Within ML-r²SCAN with spin–orbit coupling, ZrS2Br2 in C2/m is found to have a spin-splitting energy ΔE (CB) of 0.0 meV.

C14H11NaO4 in C2/c was studied in ML-r²SCAN with spin–orbit coupling, where its spin-splitting energy ΔE (CB) equals 0.0 meV.

Within ML-r²SCAN with spin–orbit coupling, K2AuBr7 in I4/mmm is found to have a spin-splitting energy ΔE (CB) of 0.0 meV.

ZnIn2O4 in Fd-3m was studied in ML-r²SCAN with spin–orbit coupling, where its spin-splitting energy ΔE (CB) equals 0.0 meV.

Within ML-r²SCAN with spin–orbit coupling, Sr3(BO3)Te in P6_3/mmc is found to have a spin-splitting energy ΔE (CB) of 0.0 meV.

Sr20ScIn4H2F52 in P-1 was studied in ML-r²SCAN with spin–orbit coupling, where its spin-splitting energy ΔE (CB) equals 0.0 meV.

K2BiMoO4(PO4) in Ibca was studied in ML-r²SCAN with spin–orbit coupling, where its spin-splitting energy ΔE (CB) equals 0.0 meV.

Within ML-r²SCAN with spin–orbit coupling, MgGa2TiO6 in Imma is found to have a spin-splitting energy ΔE (CB) of 0.0 meV.

Within ML-r²SCAN with spin–orbit coupling, Cs5Li3BeCr2H16 in R32 is found to have a spin-splitting energy ΔE (CB) of 0.3 meV.

Within ML-r²SCAN with spin–orbit coupling, MnAlSi2 in Cmc2_1 is found to have a spin-splitting energy ΔE (CB) of 1.2 meV.

Na4ZnF6 in R-3c was studied in ML-r²SCAN with spin–orbit coupling, where its spin-splitting energy ΔE (CB) equals 0.0 meV.

Within ML-r²SCAN with spin–orbit coupling, Rb8ZrMo6O24 in C2/m is found to have a spin-splitting energy ΔE (CB) of 0.0 meV.

ordered Na0.5Li0.5VO3 in P-1 was studied in ML-r²SCAN with spin–orbit coupling, where its spin-splitting energy ΔE (CB) equals 0.0 meV.

Ba3SnP4 in Pnma was studied in ML-r²SCAN with spin–orbit coupling, where its spin-splitting energy ΔE (CB) equals 0.0 meV.

Within ML-r²SCAN with spin–orbit coupling, Ba4Si2O7F2 in P2_1/c is found to have a spin-splitting energy ΔE (CB) of 0.0 meV.

Within ML-r²SCAN with spin–orbit coupling, Ag2BeSiS4 in I-4 is found to have a spin-splitting energy ΔE (CB) of 0.0 meV.